Surrogate-model predictions for possibly hypothetical materials (not first-principles results).

With ML-r2SCAN, we obtain for VYS<sub>4</sub> (space group No. 7) (at T = 300 K) a lattice thermal diffusivity of 0.91 mm²/s.
With ML-r2SCAN, we obtain for Ca<sub>3</sub>C<sub>3</sub>Se (space group No. 187) (at T = 300 K) a lattice thermal diffusivity of 1.16 mm²/s.
With ML-r2SCAN, we obtain for GaAcO<sub>3</sub> (space group No. 167) (at T = 300 K) a lattice thermal diffusivity of 1.45 mm²/s.
Calculations on Te3Ge5P6 (space group I-43m) (at 300 K) with ML-r2SCAN yield a lattice thermal diffusivity of 2.29 mm²/s.
Calculations on CrInZnSe<sub>4</sub> (space group No. 74) (at T = 300 K) with ML-r2SCAN yield a lattice thermal diffusivity of 2.85 mm²/s.
Calculations on LiYTe<sub>2</sub> (space group No. 156) (at T = 300 K) with ML-r2SCAN yield a lattice thermal diffusivity of 3.67 mm²/s.
With ML-r2SCAN, we obtain for IrCuSr<sub>3</sub>O<sub>6</sub> (space group No. 15) (at T = 300 K) a lattice thermal diffusivity of 1.76 mm²/s.
With ML-r2SCAN, we obtain for FeZnON (space group No. 29) (at T = 300 K) a lattice thermal diffusivity of 8.7 mm²/s.
Calculations on PtMg<sub>6</sub>O<sub>8</sub> (space group No. 225) (at T = 300 K) with ML-r2SCAN yield a lattice thermal diffusivity of 5.2 mm²/s.
With ML-r2SCAN+U, we obtain for Ba3Mo2O7 (space group Cc) (at 300 K) a lattice thermal diffusivity of 1.51 mm²/s.
Calculations on Ca<sub>2</sub>B<sub>24</sub>C (space group No. 160) (at T = 300 K) with ML-r2SCAN yield a lattice thermal diffusivity of 14.1 mm²/s.
Calculations on Er<sub>3</sub>LaS<sub>6</sub> (space group No. 11) (at T = 300 K) with ML-r2SCAN yield a lattice thermal diffusivity of 2.12 mm²/s.